Estimated by a model fitted to DFT

At the ML-HSE06 level, Zr on Al's site next to interstitial Na in α-Al2O3 (remark: shallow levels aren't counted) shows a ε(-1/-2) − E_V of 7.73 eV.
At the surrogate HSE06 level, the nearest-neighbour pair of Si on the Ce sublattice and Sr on the Ce sublattice in fluorite CeO2 (remark: shallow levels aren't counted) shows a transition level above valence band (+1/0) of 0.71 eV.
According to ML-HSE06, substitutional Be on the Ge sublattice next to P on the Ge site in quartz-type GeO2 (remark: shallow levels aren't counted) has a +1/0 ionization level above the VBM of 1.8 eV.
At the estimated r2SCAN level, Ge interstitial in the 0 charge state in GaSb (F-43m) (zinc-blende) shows a migration barrier of 0.56 eV.
According to estimated HSE06, the 1NN complex of one C atom in an interstitial position with one Si atom in place of a host Hf atom in hafnon (HfSiO4) (remark: shallow levels aren't counted) has a transition level for +4/+2 relative to the VBM of 2.25 eV.
At the ML-estimated HSE06 level, an extra C atom between lattice sites and substitutional Se on the Si site side by side in 4H-SiC shows a binding energy for all-neutral constituents of 2.89 eV.
At the surrogate HSE06 level, interstitial Co next to interstitial Cu in orthorhombic Si2N2O (remark: shallow levels aren't counted) shows a (+3/+2) level measured from the valence band maximum of 0.41 eV.
At the ML-estimated HSE06 level, Na on Zr's site next to Sb on Hf's site in Hf0.5Zr0.5O2 in hafnia's polar orthorhombic form, with Hf and Zr in alternate (001) planes shows a binding energy (positive if they attract) (Na_Zr(0) + Sb_Hf(+1) → Na_Zr–Sb_Hf(+1)) of 0.36 eV.
At the surrogate HSE06 level, Te at a Se site beside In in place of one W atom in bulk 2H-WSe2 shows a fixed-charge binding energy (q = -1) of -0.02 eV.
According to surrogate HSE06, the K_Ga-V_O complex in β-Ga2O3 has a charge-neutral pair binding energy of 5.68 eV.
According to surrogate HSE06, a C_O substitution paired with Sc substituting for Si in α-quartz SiO2 has a binding energy associated with C_O(-2) + Sc_Si(-1) → C_O–Sc_Si(-3) of -1.32 eV.
According to ML-predicted HSE06, S at a site normally held by N in the first coordination shell of As occupying one N site in wurtzite AlN has an energy released by the reaction As_N(0) + S_N(+1) → As_N–S_N(+1) of -0.03 eV.
According to ML-estimated HSE06, Re migration by the vacancy mechanism in InP (F-43m) (zinc-blende, on In's site, paired with a vacancy of In, charge +1) has a kinetic barrier to long-range diffusion of 2.44 eV.
According to surrogate HSE06, substitutional Hf on the Si sublattice next to a Na_Si substitution in ZrSiO4 (I41/amd) (remark: shallow levels aren't counted) has a transition level above valence band (+2/+1) of 0.19 eV.
According to estimated HSE06, carbon in place of one nitrogen atom paired with a sodium atom occupying a boron site in bulk hexagonal BN (remark: shallow levels aren't counted) has a CBM-referenced depth of ε(-1/-2) of 1.75 eV.
According to ML-predicted HSE06, the Ga vacancy directly beside the Ga_N substitutional defect in wurtzite GaN has an energy lowering upon pairing, Ga_N(+1) + v_Ga(-1) → Ga_N–v_Ga(0) of 6.17 eV.
At the surrogate HSE06 level, Ga on the Ge sublattice as a nearest neighbour of the Fe_i defect in germanium shows a binding energy (Fermi level at the valence band's top) of 0.53 eV.
At the ML-predicted HSE06 level, a complex of a S atom occupying an O site and a Fe atom at an interstitial site in monoclinic HfO2 (P21/c) shows a binding energy in the neutral charge state of 0.46 eV.
At the ML-HSE06 level, a single K atom replacing Si and one Bi atom in place of a host Si atom side by side in c-Si shows an equilibrium binding energy at the conduction band's bottom of 1.3 eV.
At the surrogate HSE06 level, palladium migration by the interstitial mechanism in CdTe (F-43m) (zinc-blende, charge 0) shows a long-range migration barrier of 0.49 eV.
According to surrogate HSE06, the Li_Al-Sr_La complex in rhombohedral LaAlO3 has a binding energy of the neutral pair of 0.71 eV.
According to estimated HSE06, a single Cl atom replacing P adjacent to one Cu atom in an interstitial position in zinc-blende GaP has a charge-conserving binding energy for Cl_P(0) + Cu_i(-1) → Cl_P–Cu_i(-1) of 0.78 eV.
According to ML-HSE06, a complex of substitutional La on the Si sublattice and a Ti atom occupying a Si site in β-Si3N4 has a binding energy of the pair in charge state -1 of 0.26 eV.
At the estimated HSE06 level, a defect pair of an Al-on-Ca substitution and a vanadium interstitial defect in fluorite CaF2 (remark: shallow levels aren't counted) shows a transition level above valence band (+1/0) of 7.74 eV.
According to ML-HSE06, substitutional As on the Zn site paired with substitutional P on the Zn site at nearest-neighbour distance in wurtzite ZnO (remark: shallow levels aren't counted) has an energy of the +4/+2 transition above the valence band top of 1.27 eV.
At the surrogate HSE06 level, the Br_As-Cu_i complex in zinc-blende GaAs (F-43m) shows a binding energy (positive if they attract) (Br_As(0) + Cu_i(-1) → Br_As–Cu_i(-1)) of 0.55 eV.
At the ML-HSE06 level, a defect pair of vanadium in an interstitial position and H in an interstitial position in GaInO4Zn (P2/m) (compositionally ordered alloy) (remark: shallow levels aren't counted) shows a transition level (+4/+3) above E_v of 1.41 eV.
According to ML-HSE06, Li occupying one Be site directly beside K at an interstitial site in alpha-BeO (remark: shallow levels aren't counted) has a transition level above valence band (+1/0) of 0.38 eV.
According to ML-HSE06, a gallium atom occupying a tin site beside calcium replacing a tin atom in rutile SnO2 (P42/mnm) (remark: shallow levels aren't counted) has a +1/0 charge-state transition energy above the VBM of 0.44 eV.
According to ML-estimated HSE06, S on O's site next to interstitial F in alpha-SnO (P4/nmm) (remark: shallow levels aren't counted) has a +1/-1 thermodynamic level (from VBM) of 0.24 eV.
At the ML-estimated HSE06 level, the Ga_Zr-Ni_Zr pair in monoclinic ZrO2 shows a reaction energy gain for Ga_Zr(0) + Ni_Zr(0) → Ga_Zr–Ni_Zr(0) of 0.86 eV.
At the ML-predicted HSE06 level, one Ga atom in place of a host Si atom paired with Mg on the Si sublattice at nearest-neighbour distance in zinc-blende SiGe (F-43m) (an ordered alloy) shows a binding energy (attraction positive) for Ga_Si(-1) + Mg_Si(0) → Ga_Si–Mg_Si(-1) of 0.07 eV.